Surrogate-model predictions

At the ML-estimated r2SCAN+rVV10 level, the interface between Ba (110) and LiGaO2 (100) (remark: this method failed a lab check: a work of adhesion's change between two substrates) shows an interfacial work of separation of 2.27 J/m2.
According to ML-estimated r2SCAN+rVV10, YGa2 (0001) on top of NbSe2 (0001) has an interfacial work of separation of 2.63 J/m2.
According to ML-estimated r2SCAN+rVV10, Sr2Si (010) on top of Y2SiO5 (11-1) has an interfacial work of separation of 1.46 J/m2.
At the ML-estimated r2SCAN+rVV10 level, LaTe (100) on top of Ba4As2O (001) (remark: this method failed a lab check: work of separation) shows an interfacial work of separation of 0.55 J/m2.